a trigonal SiO2 (10-10)/orthorhombic PbBr2 (101) stack was studied in ML-r2SCAN+rVV10 with HSE06 band edges, where its ΔEv (SiO2 relative to PbBr2) equals -1.94 eV.
a NaCl-type LiI (100)/cubic Ge (110) stack was studied in ML-r2SCAN+rVV10 with HSE06 band edges, where its ΔEv (LiI relative to Ge) equals -2.22 eV.
Within ML-r2SCAN+rVV10 with HSE06 band edges, a rhombohedral GeTe (11-20)/hexagonal MoS2 (0001) stack is found to have a ΔEv (GeTe relative to MoS2) of 0.82 eV.
a cubic AlP (110)/rhombohedral YOF (0001) stack was studied in ML-r2SCAN+rVV10 with HSE06 band edges, where its ΔEv (AlP relative to YOF) equals 3.08 eV.
P63/mmc BN(0001) on R-3m KLuS2(0001) was studied in ML-r2SCAN+rVV10 with HSE06 band edges, where its ΔEv (BN relative to KLuS2) equals -4.49 eV.
Within ML-r2SCAN+rVV10 with HSE06 band edges, a cubic GaAs (110)/tetragonal BaAu2O4 (112) stack is found to have a ΔEv (GaAs relative to BaAu2O4) of 1.50 eV.
a NaCl-type LiI (100)/orthorhombic Ca2Ge (011) stack was studied in ML-r2SCAN+rVV10 with HSE06 band edges, where its ΔEv (LiI relative to Ca2Ge) equals -3.65 eV.
a monoclinic Pb2O3 (100)/monoclinic Ga2O3 (100) stack was studied in ML-r2SCAN+rVV10 with HSE06 band edges, where its ΔEv (Pb2O3 relative to Ga2O3) equals 1.23 eV.
an α-GaF3 (01-12)/orthorhombic AlInN2 (100) [wurtzite (11-20)] stack, fit 2 was studied in ML-r2SCAN+rVV10 with HSE06 band edges, where its ΔEv (GaF3 relative to AlInN2) equals -4.00 eV.
a cubic CaTe (100)/inverse perovskite K3AuO (110) stack was studied in ML-r2SCAN+rVV10 with HSE06 band edges, where its ΔEv (CaTe relative to K3AuO) equals -0.10 eV.
Within ML-r2SCAN+rVV10 with HSE06 band edges, a tetragonal AgGaS2 (101)/rhombohedral RbDyO2 (10-14) stack (remark: 4f levels left out) is found to have a ΔEv (AgGaS2 relative to RbDyO2) of 0.45 eV.
a cubic PbS (111)/tetragonal TeO2 (101) stack was studied in ML-r2SCAN+rVV10 with HSE06 band edges, where its ΔEv (PbS relative to TeO2) equals 2.97 eV.
Within ML-r2SCAN+rVV10 with HSE06 band edges, P63/mmc MnTe(10-12) on Fm-3m SrSe(100) is found to have a ΔEv (MnTe relative to SrSe) of 1.34 eV.
a rhombohedral KTbS2 (0001)/hexagonal BaAgSb (0001) stack was studied in ML-r2SCAN+rVV10 with HSE06 band edges (remark: 4f levels left out), where its ΔEv (KTbS2 relative to BaAgSb) equals -2.79 eV.
a cubic LiBr (100)/hexagonal K3P (0001) stack was studied in ML-r2SCAN+rVV10 with HSE06 band edges, where its ΔEv (LiBr relative to K3P) equals -4.76 eV.
Within ML-r2SCAN+rVV10 with HSE06 band edges, a monoclinic NdSe2 (100)/β-BeO2H2 (001) stack (remark: 4f levels left out) is found to have a ΔEv (NdSe2 relative to BeO2H2) of 4.04 eV.
Within ML-r2SCAN+rVV10 with HSE06 band edges, P21/c Mg3P2O8(011) on R-3 CaSnO3(01-12), fit 4 is found to have a ΔEv (Mg3P2O8 relative to CaSnO3) of -0.63 eV.
Within ML-r2SCAN+rVV10 with HSE06 band edges, a monoclinic NiWO4 (010)/tetragonal AlGaAs2 (100) [zincblende (110)] stack is found to have a ΔEv (NiWO4 relative to AlGaAs2) of -2.81 eV.
Within ML-r2SCAN+rVV10 with HSE06 band edges, Fm-3m BaF2(110) on C2/c Li3TaO4(001) is found to have a ΔEv (BaF2 relative to Li3TaO4) of -2.23 eV.
a matlockite-type BaHBr (001)/cubic Ge (100) stack was studied in ML-r2SCAN+rVV10 with HSE06 band edges, where its ΔEv (BaHBr relative to Ge) equals -2.22 eV.
a corundum-type Cr2O3 (01-12)/SiO2 (001) (P41212) stack was studied in ML-r2SCAN+rVV10 with HSE06 band edges, where its ΔEv (Cr2O3 relative to SiO2) equals 1.65 eV.
a chalcopyrite AgInTe2 (001)/B1 MgO (100) stack was studied in ML-r2SCAN+rVV10 with HSE06 band edges, where its ΔEv (AgInTe2 relative to MgO) equals 0.84 eV.
Within ML-r2SCAN+rVV10 with HSE06 band edges, an orthorhombic Sr2SnS4 (100)/cubic BaO (100) stack is found to have a ΔEv (Sr2SnS4 relative to BaO) of -0.86 eV.
a cubic CdS (110)/tetragonal CuAlS2 (110) stack was studied in ML-r2SCAN+rVV10 with HSE06 band edges, where its ΔEv (CdS relative to CuAlS2) equals -0.74 eV.
Pa-3 SrN2O6(100) on Amm2 BaTiO3(010), fit 3 was studied in ML-r2SCAN+rVV10 with HSE06 band edges, where its ΔEv (SrN2O6 relative to BaTiO3) equals -1.63 eV.
a cubic SrTiO3 (100)/SiC (100) (F-43m) stack was studied in ML-r2SCAN+rVV10 with HSE06 band edges, where its ΔEv (SrTiO3 relative to SiC) equals -1.67 eV.
Within ML-r2SCAN+rVV10 with HSE06 band edges, Pca21 ZrO2(110) on Pmn21 Cu2MgSiSe4(010) is found to have a ΔEv (ZrO2 relative to Cu2MgSiSe4) of -2.50 eV.
a trigonal CaMg2Sb2 (0001)/anosovite-type Ta3N5 (110) stack was studied in ML-r2SCAN+rVV10 with HSE06 band edges, where its ΔEv (CaMg2Sb2 relative to Ta3N5) equals 1.92 eV.
Within ML-r2SCAN+rVV10 with HSE06 band edges, a PbFCl-type LaSF (001)/tetragonal CaMoO4 (001) stack is found to have a ΔEv (LaSF relative to CaMoO4) of 1.99 eV.
a hexagonal Na3Sb (0001)/cubic PbSe (111) stack was studied in ML-r2SCAN+rVV10 with HSE06 band edges, where its ΔEv (Na3Sb relative to PbSe) equals 0.13 eV.
a zircon-type HfSiO4 (101)/tetragonal MgF2 (100) stack was studied in ML-r2SCAN+rVV10 with HSE06 band edges, where its ΔEv (HfSiO4 relative to MgF2) equals 3.15 eV.
P42/nmc ZrO2(101) on P21/c TaON(111) was studied in ML-r2SCAN+rVV10 with HSE06 band edges, where its ΔEv (ZrO2 relative to TaON) equals -1.40 eV.